Surrogate-model predictions

formula	symmetry	system	functional	remark	result
diamond cubic elemental silicon	Fd-3m, No. 227	(Zn_{Si} + Ag_{Si}) complex	surrogate HSE06 hybrid DFT	shallow levels aren't counted	(0/+) CTL above the VBM 0.09 eV
zincblende zinc monoselenide	F-43m, No. 216	(Mn_{i} + Y_{Zn}) complex	estimated HSE06 hybrid DFT	shallow levels aren't counted	(+/2+) CTL above the VBM 1.47 eV
wurtzite aluminium nitride	-	(Ti_{Al} + La_{Al}) complex	surrogate HSE06 hybrid DFT	shallow levels aren't counted	(0/+) CTL above the VBM 3.62 eV
cubic yttrium sesquioxide	Ia-3, No. 206	(Cu_{i} + Al_{Y}) complex	estimated HSE06 hybrid DFT	shallow levels aren't counted	(+/2+) CTL above the VBM 2.31 eV
α-aluminum(III) oxide	R-3c, No. 167	(Li_{i} + Cr_{i}) complex	ML-estimated HSE06 hybrid DFT	shallow levels aren't counted	(+/2+) CTL above the VBM 4.69 eV
cubic red copper oxide (Cu2O)	Pn-3m, No. 224	(Va_{Cu} + S_{O}) complex	ML-estimated HSE06 hybrid DFT	shallow levels aren't counted	(0/+) CTL above the VBM 0.58 eV
4H-carborundum	P63mc, No. 186	(Ti_{Si} + Ga_{C}) complex	ML-estimated HSE06 hybrid DFT	shallow levels aren't counted	acceptor ionization energy (-/0) 1.4 eV
molybdenite (moly disulfide)	P63/mmc, No. 194	(N_{S} + Ga_{Mo}) complex	ML-estimated HSE06 hybrid DFT	shallow levels aren't counted	(2-/-) CTL above the VBM 0.66 eV
rutile GeO2	P42/mnm	Ca on Ge's site next to interstitial O	ML-predicted HSE06 hybrid DFT	shallow levels aren't counted	(0/+) CTL above the VBM 0.83 eV
monoclinic hafnium(IV) oxide	P21/c, No. 14	(Mn_{i} + N_{O}) complex	ML-predicted HSE06 hybrid DFT	shallow levels aren't counted	(0/+) CTL above the VBM 3.12 eV
wurtzite gallium mononitride	-	(Sn_{Ga} + Cl_{N}) complex	ML-estimated HSE06 hybrid DFT	shallow levels aren't counted	(+/3+) CTL above the VBM 2.13 eV
alpha-quartz SiO2	P3221	Al on Si's site next to interstitial N	ML-predicted HSE06 hybrid DFT	shallow levels aren't counted	acceptor ionization energy (-/0) 4.2 eV
zincblende SiGe	-	(O_{Ge} + B_{Ge}) complex, ordered arrangement of the alloy atoms	estimated HSE06 hybrid DFT	shallow levels aren't counted	acceptor ionization energy (-/0) 0.68 eV
cubic Sc2O3	Ia-3	B on Sc's site next to F on O's site	ML-estimated HSE06 hybrid DFT	shallow levels aren't counted	(3-/-) CTL above the VBM 5.53 eV
monoclinic indium gallium zinc oxide (InGaZnO4)	P2/m, No. 10	(N_{i} + Mn_{i}) complex, ordered arrangement of the alloy atoms	ML-predicted HSE06 hybrid DFT	shallow levels aren't counted	(4+/5+) CTL above the VBM 0.02 eV
monoclinic ZrO2	P21/c	Se on O's site next to interstitial O	ML-estimated HSE06 hybrid DFT	shallow levels aren't counted	(2+/4+) CTL above the VBM 0.95 eV
bixbyite In2O3	Ia-3	Sn on In's site next to interstitial N	ML-predicted HSE06 hybrid DFT	shallow levels aren't counted	(+/2+) CTL above the VBM 1.63 eV
hexagonal boron nitride	-	(C_{i} + Si_{N}) complex	surrogate HSE06 hybrid DFT	shallow levels aren't counted	acceptor ionization energy (-/0) 3.47 eV
ZB indium monophosphide	-	(N_{P} + Ge_{In}) complex	estimated HSE06 hybrid DFT	shallow levels aren't counted	acceptor ionization energy (-/0) 1.35 eV
beta-Ga2O3	C2/m	Te on O's site next to interstitial C	ML-predicted HSE06 hybrid DFT	shallow levels aren't counted	(0/+) CTL above the VBM 3.21 eV
α-tin(II) oxide	-	(Fe_{i} + Fe_{i}) complex	ML-HSE06 hybrid DFT	shallow levels aren't counted	(+/2+) CTL above the VBM 0.59 eV
2H-tungsten(IV) sulfide	P63/mmc, No. 194	(Cu_{i} + Na_{W}) complex	estimated HSE06 hybrid DFT	shallow levels aren't counted	(2-/-) CTL above the VBM 0.54 eV
rhombohedral perovskite lanthanum aluminium oxide	-	(Sr_{La} + Ag_{La}) complex	estimated HSE06 hybrid DFT	shallow levels aren't counted	(3-/2-) CTL above the VBM 1.3 eV
monoclinic hafnium zirconate (HfZrO4)	Pc, No. 7	(Sc_{Hf} + Re_{Hf}) complex, ordered arrangement of the alloy atoms	ML-predicted HSE06 hybrid DFT	shallow levels aren't counted	(2-/-) CTL above the VBM 4.71 eV